Machine-learning estimates, not calculations

Calculations on B6O (0001) deposited on c-BN (111)B with estimated r2SCAN+rVV10 yield an interfacial work of separation of 4.36 J/m².

With estimated r2SCAN+rVV10, we obtain for Pm-3m YAg(100) on Pca21 ZrO2(100) (remark: this method failed a lab check: work of separation) an interfacial work of separation of 2.99 J/m².

Calculations on ThRh3 (111) deposited on ZrNi3 (10-10) with estimated r2SCAN+rVV10 yield an interfacial work of separation of 4.1 J/m².

Calculations on MgAu (111) deposited on Te2O5 (100) with estimated r2SCAN+rVV10 (remark: this method failed a lab check: work of separation) yield an interfacial work of separation of 3.26 J/m².